Rough figures, taken from calculations and perturbed at random

With approximate HSE06, we obtain for F replacing an O atom next to Nb replacing a Zr atom in monoclinic ZrO2 [P21/c] an association energy for F_O(+1) + Nb_Zr(+1) → F_O–Nb_Zr(+2) of 0.25 eV.

With approximate HSE06, we obtain for the first-neighbour pair formed by the V_Hf defect and the Ti-on-Hf substitution in HfO2 [Pca21] (remark: the host may rearrange around Ti_Hf–v_Hf(-1); Ti_Hf–v_Hf can rearrange into a lower defect; the host may rearrange around v_Hf(-1); v_Hf can rearrange into a lower defect) a binding energy (positive if they attract) (Ti_Hf(0) + v_Hf(-1) → Ti_Hf–v_Hf(-1)) of 0.3 eV.

Calculations on an empty P lattice site immediately neighbouring O occupying one P site in zinc-blende InP with approximate HSE06 (remark: the host may rearrange around O_P–v_P(+2)) yield a binding energy at E_F = the valence band's top of -0.18 eV.

Calculations on B at a site normally held by Si paired with the Ge vacancy at nearest-neighbour distance in zinc-blende SiGe [F-43m] (an ordered alloy) with approximate HSE06 (remark: B_Si–v_Ge(-1) can rearrange into a lower defect; B_Si(-1) can rearrange into a lower defect; v_Ge(0) can rearrange into a lower defect) yield an energy gain upon B_Si(-1) + v_Ge(0) → B_Si–v_Ge(-1) of -0.02 eV.

Calculations on the Ca_Al-La_Al pair in corundum (Al2O3) with approximate HSE06 (remark: the host may rearrange around Ca_Al–La_Al(+1)) yield a +1/0 level below the conduction band minimum of 7.4 eV.

With approximate HSE06, we obtain for the Zr-on-Ga substitution in the first coordination shell of a single S atom replacing O in beta-Ga2O3 (remark: S_O–Zr_Ga(+5) may not be converged; the host may rearrange around S_O–Zr_Ga(+5); S_O(+4) may not be converged; the host may rearrange around S_O(+4)) a fixed-charge binding energy (q = +5) of -1.34 eV.

Calculations on the Pd interstitial in the 0 charge state in GeO2 [P42/mnm] (rutile) with approximate r2SCAN yield a kinetic barrier to long-range diffusion (along [0 0 1]) of 0.04 eV.

With approximate HSE06, we obtain for N at an interstitial site in the first coordination shell of substitutional Se on the Si site in silicon an energy released by the reaction Se_Si(+1) + N_i(0) → Se_Si–N_i(+1) of 1.82 eV.

Calculations on a nearest-neighbor pair of an extra, interstitial Be atom and P replacing a N atom in wurtzite GaN [P63mc] with approximate HSE06 (remark: the host may rearrange around P_N–Be_i(0)) yield a binding energy for P_N(0) + Be_i(+2) + 2 e⁻ → P_N–Be_i(0) of 0.49 eV.

With approximate r2SCAN, we obtain for the interstitial Ga atom [+3] in hafnon, HfSiO4 a long-range migration barrier (along [0 0 1]) of 0.4 eV.

Calculations on As on B's site next to Si on B's site in cubic BAs [F-43m] with approximate HSE06 yield a fixed-charge binding energy (q = +2) of -0.65 eV.

With approximate HSE06, we obtain for the nearest-neighbour configuration of substitutional Be on the Ga site and As substituting for Ga in zinc-blende GaAs a binding energy for E_F pinned at mid-gap of 0.9 eV.

Calculations on a complex of Nb on the Mo site and Se replacing a S atom in bulk 2H-MoS2 with approximate HSE06 yield a binding energy (positive if they attract) (Nb_Mo(-1) + Se_S(0) → Nb_Mo–Se_S(-1)) of -0.23 eV.

With approximate HSE06, we obtain for C on O's site next to Sr on Hf's site in Hf0.5Zr0.5O2 in hafnia's polar orthorhombic form, with Hf and Zr in alternate (001) planes a charge-conserving binding energy for C_O(+2) + Sr_Hf(-2) → C_O–Sr_Hf(0) of 1.22 eV.

Calculations on the H_i defect as a nearest neighbour of a single Y atom replacing Al in wurtzite AlN with approximate HSE06 yield a binding energy at E_F = mid-gap of 0.94 eV.

Calculations on the first-neighbour pair formed by N on the B sublattice and Si on the B sublattice in h-BN [P63/mmc] with approximate HSE06 (remark: the host may rearrange around N_B–Si_B(0)) yield a binding energy when E_F lies at mid-gap of -0.02 eV.